Machine-learning estimates, not calculations

Q: What does ML-r²SCAN+rVV10 give for Pnnm Pd2B(101) on Cmcm NiB(010)?
A: The separation work is 3.06 J/m2.

Q: What does ML-r²SCAN+rVV10 give for Pb(111) on Mo-ended SrMoO3(001) (remark: this method has passed no lab check, and failed one on pairs that react)?
A: The ideal work of separation (W_sep) is 0.98 J/m2.

Q: What does ML-r²SCAN+rVV10 give for tetragonal MoO2(101) grown on Ni3Si(110)?
A: The separation work is 2.79 J/m2.

Q: What does ML-r²SCAN+rVV10 give for PtSi(100) grown on AuSn(10-11)?
A: The separation work is 2 J/m2.

Task: estimate the ML-r²SCAN+rVV10 result for Pd(001) on BeO(11−20) (remark: this method failed a lab check: a work of adhesion's change between two substrates).
Answer: ideal work of separation (W_sep) 0.87 J/m2

Q: What does ML-r²SCAN+rVV10 give for Ag2F(01-11) grown on SiO2(100) (I-42d) (remark: this method failed a lab check: work of separation)?
A: The separation work is 1.59 J/m2.

Task: estimate the ML-r²SCAN+rVV10 result for SrSn(111) grown on ZnGa2S4(100) (remark: this method failed a lab check: work of separation).
Answer: separation work 1.03 J/m2

Q: What does ML-r²SCAN+rVV10 give for SrMg2Sb2(0001) grown on GaF3(11-20)?
A: The separation work is 0.95 J/m2.

Task: estimate the ML-r²SCAN+rVV10 result for Fd-3m LaNi2(100) on I4/mmm TiAl3(001).
Answer: separation work 3.62 J/m2

Task: estimate the ML-r²SCAN+rVV10 result for ScAl3(100) grown on FeRh(110).
Answer: separation work 3.62 J/m2

Task: estimate the ML-r²SCAN+rVV10 result for Cu(111) grown on ScAl3C3(0001) (remark: this method failed a lab check: work of separation).
Answer: separation work 1.65 J/m2

Q: What does ML-r²SCAN+rVV10 give for HfRu(100) grown on Hf2S(10-12)?
A: The separation work is 4.97 J/m2.

Q: What does ML-r²SCAN+rVV10 give for Na(110) on rutile-structured GeO2(101) (remark: this method failed a lab check: a work of adhesion's change between two substrates)?
A: The ideal work of separation (W_sep) is 2.66 J/m2.

Task: estimate the ML-r²SCAN+rVV10 result for V(100) grown on Pd7Se4(010).
Answer: separation work 4.29 J/m2

Task: estimate the ML-r²SCAN+rVV10 result for P4/mmm FePt(100) on Fm-3m HfB12(100).
Answer: separation work 4.66 J/m2

Q: What does ML-r²SCAN+rVV10 give for Mo5Si3(110) grown on V5Si3(110)?
A: The separation work is 5.93 J/m2.

Task: estimate the ML-r²SCAN+rVV10 result for I4/mmm Gd2BiO2(001) on Cmcm V2B3(010).
Answer: separation work 2.64 J/m2

Q: What does ML-r²SCAN+rVV10 give for Cd(0001) grown on Pd7Se4(100)?
A: The separation work is 1.99 J/m2.

Task: estimate the ML-r²SCAN+rVV10 result for RuO2(110) grown on Nb2B3(010).
Answer: separation work 4.81 J/m2

Q: What does ML-r²SCAN+rVV10 give for ZnSe2(100) grown on LaOBr(001)?
A: The separation work is 0.25 J/m2.

Task: estimate the ML-r²SCAN+rVV10 result for TiC(100) grown on hexagonal MoTe2(0001) (remark: this method failed a lab check: work of separation).
Answer: separation work 0.55 J/m2

Task: estimate the ML-r²SCAN+rVV10 result for TiSi2(001) (Cmcm) grown on TbAs(100).
Answer: separation work 1.34 J/m2

Task: estimate the ML-r²SCAN+rVV10 result for Sn(101) grown on ScAlN2(010) [wurtzite (10-10)] (remark: this method failed a lab check: work of separation).
Answer: separation work 1.65 J/m2

Q: What does ML-r²SCAN+rVV10 give for R-3m Bi(01-15) on P42/mnm ZnF2(100) (remark: this method failed a lab check: work of separation)?
A: The separation work is 0.3 J/m2.